These calculated values have been blurred a little, so none is exact

A nearest-neighbor Si_Hf–V_O pair in ferroelectric orthorhombic HfO2 was studied in approximate hybrid DFT (HSE06), where its (0/-1) CTL above the VBM equals 5.25 eV. A nearest-neighbor F_O–Y_Zr pair in tetragonal O4SiZr (I4_1/amd, tetragonal) was studied in approximate hybrid DFT (HSE06), where its pair binding energy (Fermi level at the valence band maximum, > 0 is attractive) equals -0.1 eV. A nearest-neighbor Ga_Zr–Hf_Zr pair in m-O2Zr was studied in approximate hybrid DFT (HSE06) (remark: the host may rearrange around Ga_Zr–Hf_Zr(+1)), where its (+1/0) CTL above the VBM equals 0.74 eV. A nearest-neighbor Si_Ga–V_Ga pair in monoclinic GaInO4Zn (P2/m, monoclinic) (atomically ordered alloy) was studied in approximate hybrid DFT (HSE06) (remark: the host may rearrange around Si_Ga–v_Ga(+1); Si_Ga–v_Ga can rearrange into a lower defect; the host may rearrange around v_Ga(0); v_Ga can rearrange into a lower defect), where its pair binding energy ((Si_Ga–V_Ga)^+1 formed from Si_Ga^+1 + V_Ga^0, > 0 is attractive) equals 0.88 eV. Within approximate hybrid DFT (HSE06), a nearest-neighbor O_As–V_As pair in B3 AlAs (remark: the host may rearrange around O_As–v_As(+2); O_As–v_As can rearrange into a lower defect) is found to have a pair binding energy ((O_As–V_As)^+2 formed from O_As^+1 + V_As^+1, > 0 is attractive) of 0.26 eV. Ge migration by the vacancy mechanism in La2O3 (P-3m1) (hexagonal, on La's site, paired with a vacancy of La, charge -2) was studied in approximate hybrid DFT (HSE06) (remark: The lowest form's or the saddle's largest moves, in the smaller cell and then in HSE06, add up to over 0.8 Å, so HSE06's value is less sure), where its barrier to migration along the (0 0 1) plane equals 2.09 eV. A nearest-neighbor S_C–O_i pair in 4H-CSi (P6_3mc, hexagonal) was studied in approximate hybrid DFT (HSE06) (remark: S_C–O_i(+2) is lower with its parts further apart), where its (+2/0) CTL above the VBM equals 1.49 eV. Mg_i migration in rhombohedral Al2O3 (R-3c, rhombohedral) (corundum, doubly positive) was studied in approximate DFT (r2SCAN), where its 3D migration barrier equals 2.79 eV. Ge_i migration in cubic C (Fd-3m, cubic) (diamond-cubic, net charge 0, unpaired electrons: 2) was studied in approximate DFT (r2SCAN) (remark: If the spin changes on the way, to 0 unpaired electrons, the barrier in r2SCAN could be as low as 7.22 eV, or lower if opposite spins part; If the spin changes on the way, to 0 unpaired electrons, the barrier in HSE06 could be as low as 7.20 eV, or lower if opposite spins part), where its 3D migration barrier equals 8.09 eV. A nearest-neighbor Zn_Al–V_Al pair in wurtzite AlN was studied in approximate hybrid DFT (HSE06) (remark: Zn_Al–v_Al can rearrange into a lower defect; v_Al can rearrange into a lower defect), where its pair binding energy (Fermi level in the middle of the gap, > 0 is attractive) equals -0.55 eV. Within approximate hybrid DFT (HSE06), a nearest-neighbor Mg_Ga–S_O pair in β-Ga2O3 (remark: Mg_Ga–S_O(+5) has rearranged away from the named sites; Mg_Ga–S_O(+5) may not be converged; S_O(+4) may not be converged; the host may rearrange around S_O(+4)) is found to have a pair binding energy (Fermi level at the host's own trapped hole's level, > 0 is attractive) of 3.47 eV. Sb on Si's site next to interstitial N in diamond cubic Si (Fd-3m) was studied in approximate hybrid DFT (HSE06), where its (+2/+1) CTL above the VBM equals 0.05 eV.